These calculated values have been blurred a little, so none is exact

compound & symmetry & system & method & remark & result \\
\hline
GeO2 & - & Zr_int, q = +4, α-quartz & approximate r2SCAN & - & migration barrier (along [0 0 1]) 1.43 eV \\
GaAs & F-43m & Mo_int in the 0 charge state, zinc-blende & approximate r2SCAN & If the spin changes on the way, to 4 unpaired electrons, the barrier in r2SCAN could be as low as 1.26 eV; If the spin changes on the way, to 4 unpaired electrons, the barrier in HSE06 could be as low as 1.27 eV; If the spin changes on the way, to 2 unpaired electrons, the barrier in r2SCAN in the smaller cell could be as low as 1.69 eV & rate-limiting migration barrier (in all three dimensions) 1.72 eV \\
Cu & Fm-3m & W migration by the vacancy mechanism, fcc, on Cu's site, paired with a vacancy of Cu & approximate r2SCAN & - & migration barrier (in all three dimensions) 0.98 eV \\
β-Si3N4 & - & -1 state of B(i) & approximate r2SCAN & - & migration barrier (along [0 0 1]) 0.94 eV \\
InP & - & Al_In bound to a nearest-neighbour In vacancy, q = -3, zinc-blende & approximate r2SCAN & - & rate-limiting migration barrier (in all three dimensions) 1.87 eV \\
SiC & P63mc & P_Si–V_Si complex with charge +1, 4H & approximate r2SCAN & The program warned of excitonic_instability at the lowest form or on the highest hop, so an electronic state may not be the lowest; At the highest saddle the closed shell isn't the lowest electronic state; If the spin changes on the way, to 2 unpaired electrons, the barrier in r2SCAN could be as low as 5.53 eV; If the spin changes on the way, to 2 unpaired electrons, the barrier in HSE06 could be as low as 6.24 eV & migration energy (within the (0 0 1) plane) 5.57 eV \\
BAs & F-43m & La_B bound to a nearest-neighbour B vacancy in charge state -3, zinc-blende & approximate r2SCAN & - & migration enthalpy (in all three dimensions) 3.28 eV \\
Al2O3 & R-3c & Cu interstitial [+2], corundum, unpaired electrons: 1 & approximate r2SCAN & - & migration enthalpy (in all three dimensions) 1.75 eV \\
BN & F-43m & zinc migration by the vacancy mechanism, zinc-blende, on B's site, paired with a vacancy of B, charge -4 & approximate r2SCAN & The guest and the vacancy have formal charges of one sign, so they may repel, and be kept together only by the definition & migration barrier (in all three dimensions) 2.89 eV \\
HfO2 & Pca21 & interstitial Si atoms in charge state +4, polar orthorhombic & approximate r2SCAN & - & rate-limiting migration barrier (along [0 0 1]) 1.09 eV \\
Ga2O3 & C2/m & vacancy-assisted Hf on Ga sites (with V_Ga) in charge state -2, β-phase & approximate HSE06 & r2SCAN's barrier changed by -0.35 eV from the smaller supercell to the larger, so it may not be converged in the cell's size & energy barrier for diffusion (excluding formation) (along [0 1 0]) 2.56 eV \\